About these data: all values are estimated by a machine-learned model of the named method and are neither calculated nor measured. Some random noise has been added.

When a defect pair in bixbyite In2O3 with Ni on the In sublattice next to the Ni interstitial is treated with ML-HSE06, the defect-pair binding energy (all species neutral, positive for attraction) is 1.07 eV.
When an interface between ZrB12 (relaxed from COD 8100741) and Si(110) containing substitutional N on the Si site (remark: an idealized interface) is treated with ML-r2SCAN, the interface segregation energy is about -2.0 eV.
We report the ML-HSE06 neutral-state binding energy for a single Ag atom replacing Si and Cd on a host lattice site on neighbouring sites in Si (Fd-3m) as about 1.2 eV.
ML-r2SCAN puts the separation energy per unit area (after relaxation, impurity kept on the side that minimizes the energy) for a film of Pb(001) on TaSi2(11-21) (C40 structure) with N at 1.40 monolayer coverage at the interface (remark: not checked against measurements) at 0.1 J/m2.
Going by ML-HSE06, the neutral binding energy (referenced to the two isolated neutral defects, positive if pairing is favoured) for the Te vacancy in the first coordination shell of an extra N atom between lattice sites in zinc-blende ZnTe should be 4.87 eV.
In the case of a single W interstitial at the Tl (hcp)/Ge(111) interface (remark: an idealized interface), the minimum segregation energy (interface minus semiconductor interior, at the most favourable site) from ML-r2SCAN is -1.5 eV.
The relaxed work of separation for the Na(110)/B-ended ZrB2(0001) (aluminium diboride structure) junction incorporating Cl at a dose of 1.2e15 cm^-2 (remark: not checked against measurements), according to ML-r2SCAN, is about 1.4 J/m².
Going by ML-r2SCAN+rVV10, the relaxed separation work for Cu(001) in contact with rock salt-type ZrC(110) across an interface containing Cl at 1/4 monolayer coverage (remark: this method has passed no lab check, and failed one on pairs that react) should be 1.7 J/m².
In this work, the relaxed work of separation (cost per unit area of detaching the film, with the impurity on the more favourable face) for the Zn(0001)/SrMoO4(001) (scheelite structure) interface with H at a dose of 1.1e15 cm^-2 (remark: this method failed a lab check: a work of adhesion's change between two substrates) at the ML-r2SCAN+rVV10 level is 0.3 J/m².
The predicted interfacial segregation energy for the C interstitial at the Si(001) face beneath a layer of amorphous Sc0.9Al0.1O1.5 (remark: an idealized interface; a learned potential made the glass), using ML-r2SCAN, is about -1.3 eV.
The ML-HSE06 number for the association energy (energy released on pairing, with all species neutral) of BN (P63/mmc) containing the Sr_B substitutional defect and the Mo-on-B substitution as nearest neighbours is 2.13 eV.
ML-r2SCAN predicts the interface segregation energy (referenced to the dopant inside the semiconductor, negative if the best interface site attracts it) for interstitial Ta at the buried interface of TaGe2-covered Si(001) (remark: an idealized interface) to be about -1.8 eV.
For the relaxed separation work (lower of the values for leaving the impurity on the film or on the substrate) for an interface holding Cl at a coverage of 0.62 ML between Cd(0001) and ReB2(10-10) (rhenium diboride structure) (remark: this method has passed no lab check, and failed one on pairs that react), the ML-r2SCAN+rVV10 value is about 0.7 J/m2.
The defect-pair binding energy (all species neutral, positive for attraction) that ML-HSE06 assigns to the nearest-neighbour configuration of substitutional B on the La site and an interstitial Cr atom in rhombohedral LaAlO3 is 3.70 eV.
In the case of one Hf atom in an interstitial position immediately neighbouring Mg occupying one Si site in SiGe, the neutral-pair binding energy (positive when the pair is more stable than its separate neutral parts) from ML-HSE06 is 1.78 eV.
